Compound; Space group; Case; Theory; Remark; (0/-) level relative to the valence band maximum [eV]
InAlSb2; No. 122; substitutional magnesium on the indium site (Mg_In); ML-DD-RSH-CAM; further charges may be stable; 0.00